These calculated values have been blurred a little, so none is exact.

Note that the approximate r²SCAN+rVV10 with HSE06 band edges conduction-band offset (film minus the substrate) for TiO₂(112) (I4₁/amd) grown on ZnO(11-20) is 0.79 eV.
We report the approximate r²SCAN (VASP, unrelaxed, k points: 2) change in n-type Schottky barrier height for P for Si in the film (site 2, with 1 Ti, 2 Ge and 2 Si as neighbours) at a contact of amorphous Ti0.50(Si,Ge)0.50 on Si0.5Ge0.5, sample 15 as about -0.11 eV.
The approximate r²SCAN prediction for the E_mig for 3D diffusion of migration of the Zn_Ni–V_Ni pair in Ni is 0.99 eV.
Entry for the Ru (20-21) grain boundary with substitutional C at the tight site: approximate r²SCAN (Ansatz, on a learned potential's structure, coarse mesh) per-defect segregation energy = about 0.25 eV.
Checked the approximate r²SCAN charge-state transition level (-1/-2) referenced to the VBM for N on O's site next to N on O's site in α-quartz SiO2 (P3221) and got about 4.55 eV.
The approximate r²SCAN number for the E_bind of the vacancy-impurity complex (attractive if > 0) of Cu migration by the vacancy mechanism in Nb (Im-3m, bcc, on Nb's site, paired with a vacancy of Nb) is 0.4 eV.
Modelling substitutional Cd on the Al or Ga site at the Al₀.₂₅Ga₀.₇₅As/GaAs(001) heterointerface (0.78×10¹⁴ atoms/cm²) with approximate r²SCAN, one finds that the interfacial segregation energy relative to bulk GaAs is about 0.04 eV.
Evaluating the p-SBH for the TmAu(110)/SrMoO₄(101) interface (remark: this method failed a lab check: a barrier's change between two metals on one substrate; 4f levels left out) with approximate r²SCAN+rVV10 with HSE06 band edges gives 4.53 eV.
Approximate HSE | substitutional Zn on the Al or Ga site at the AlN/GaN(0001) heterointerface (2.85×10¹⁴ atoms/cm²) | interfacial segregation energy relative to bulk AlN | about -0.2 eV
